Surrogate-model predictions for materials that may not exist (not first-principles results).

compound & symmetry & method & remark & highest optical phonon frequency at Γ [cm^-1] \\
\hline
Ac$_{2}$W$_{3}$O$_{12}$ & C2/c & ML-r2SCAN & without LO-TO splitting & 959 \\
Sb$_{10}$Ni$_{3}$ & R$\bar{3}$m & ML-r2SCAN+rVV10 & without LO-TO splitting & 223 \\
BaIr$_{2}$Ge & Pmmn & ML-r2SCAN & without LO-TO splitting & 253 \\
K2Hg2NiCl8 & C2/m & ML-r2SCAN+rVV10 & without LO-TO splitting & 310 \\
TeI & C2/m & ML-r2SCAN+rVV10 & without LO-TO splitting & 167 \\
Cu$_{3}$B$_{7}$O$_{12}$ & F$\bar{4}$3c & ML-r2SCAN+U & without LO-TO splitting & 1249 \\
La4Nd2V9O24 & R3 & ML-r2SCAN+U & without LO-TO splitting & 735 \\
BaAgAlF6 & P312 & ML-r2SCAN & without LO-TO splitting & 582 \\
Sc2Pd3Ru & Fd-3m & ML-r2SCAN & without LO-TO splitting & 270 \\
K$_{4}$CuMoCl$_{9}$ & P2$_{1}$/c & ML-r2SCAN+U+rVV10 & without LO-TO splitting & 320 \\
NaLi5F6 & C2/m & ML-r2SCAN & without LO-TO splitting & 521 \\
NbO(AsO$_{4}$) & Cc & ML-r2SCAN & without LO-TO splitting & 1004 \\
LiSn$_{4}$Se$_{5}$ & C2/m & ML-r2SCAN+rVV10 & without LO-TO splitting & 203 \\
BaHgSnS$_{4}$ & Ama2 & ML-r2SCAN+rVV10 & without LO-TO splitting & 380 \\
SrY$_{2}$RhO$_{6}$ & P2$_{1}$/c & ML-PBEsol+U & without LO-TO splitting & 644 \\
CuB2S4O16 & P-1, no. 2 & ML-r2SCAN & without LO-TO splitting & 1427 \\